Estimates, from a fitted model

For each compound: ML-estimated bulk modulus [GPa]; ML-estimated melting point [K]
PtRb2Br6 (Fm-3m, #225), 14 805
SrS2O7, 29 798
SiH4SN2, 15 639
Rh4InKO8, 160 1724
CsEuNi4Sb4, 44 1268
Y2Tb2Cl2O5, 100 1994
BaS0.644Te0.276, 41 2103
Bi0.0101Ca0.9999Sn1.01Fe0.01Si0.98O5, 120 1847
Ti2CuO5, 150 1794
NH4P4O6Br, 18 478
Nb2Ti, 150 1958
Rh3CoYb, 180 1600
Rh2TbSiC, 170 1981
TcRuAsFe, 230 1599
InMo6S8, 67 1446
TiZr2Li4C4O16, 72 1187
PrScGe2O7, 140 1808
Ru4Rh, 300 2304
YbIr12, 310 2560
Ta0.22W0.78B (Cmcm), 340 3079
Pb2CaCu2Y2O8, 90 1621
Al0.5Fe0.5O2H, 150 1246
NaAs4IO6, 29 832
InTe0.9801Rh0.0099, 30 939